Estimated by a model fitted to DFT

formula, space group, case, method, remark, result
orthorhombic hafnium(IV) oxide (HfO₂), "Pca2₁, No. 29", Na-Na pair (Naᵢ–Na_Hf), ML-HSE06 hybrid DFT, -, E_bind for (Na_Hf-Naᵢ)⁰ from Na_Hf⁻ + Naᵢ⁺ (positive if bound) 0.72 eV
cubic carborundum (SiC), "F4̄3m, No. 216", "diffusion of Si-site O via Si vacancies, 3C, 1+ charge state", surrogate r2SCAN meta-GGA, -, migration barrier 7.14 eV
theta-aluminum(III) oxide, -, Sr-P pair (Sr_Al–P_O), ML-HSE06 hybrid DFT, shallow levels aren't counted, (0/-) thermodynamic transition level above the valence band edge 3.4 eV
monoclinic zirconium(IV) oxide, "P2₁/c, No. 14", K-Ta pair (Kᵢ–Ta_Zr), surrogate HSE06 hybrid DFT, -, E_bind for (Ta_Zr-Kᵢ)⁰ from Ta_Zr⁰ + Kᵢ⁰ (positive if bound) 0.33 eV
diamond cubic elemental silicon, -, Ni-Ni pair (Niᵢ–Niᵢ), surrogate HSE06 hybrid DFT, -, E_bind for neutral defects (positive if bound) 0.12 eV